Machine-learning estimates for possibly hypothetical materials.

| compound | space group | theory | E$_{g}$ (r2SCAN, no SOC) [eV] |
|---|---|---|---|
| C$_{16}$H$_{16}$ClBrO$_{2}$Te | P$\bar{1}$ | ML-r2SCAN | 2.66 |
| Nb$_{2}$O$_{8}$RbTa | Cmc2$_{1}$ | ML-r2SCAN | 3.17 |
| AsCaClMg | R$\bar{3}$m | ML-r2SCAN | 2.26 |
| MgO$_{5}$SnSr$_{2}$ | Cmc2$_{1}$ | ML-r2SCAN | 2.97 |
| RbLuBeS3 | Cmcm | ML-r2SCAN | 3.05 |
| Ba$_{2}$F$_{2}$Se | I4/mmm | ML-r2SCAN | 3.25 |
| AsGdMo$_{2}$O$_{14}$Zr$_{2}$ | Fdd2 | ML-r2SCAN | 3.69 |
| B$_{2}$O$_{7}$Si$_{2}$ | P$\bar{1}$ | ML-r2SCAN | 7.02 |
| thallium(I) tetrachloroaluminate | P2/c | ML-r2SCAN | 5.12 |
| At$_{3}$Cl$_{2}$SrY | P$\bar{3}$m1 | ML-r2SCAN | 2.99 |
| Ba$_{3}$Br$_{2}$O$_{5}$Sc$_{2}$ | I4/mmm | ML-r2SCAN | 4.39 |
| BaO$_{2}$Pb$_{2}$ | I4$_{1}$/amd | ML-r2SCAN | 0.38 |
| IrSeSi | P2$_{1}$/c | ML-r2SCAN | 1.15 |
| CdHg2F6 | P-31m | ML-r2SCAN | 1.77 |
| Cs6AuH3Br2 | C2/m | ML-r2SCAN | 2.83 |
| LaSiAs3 | Pna21 | ML-r2SCAN | 0.27 |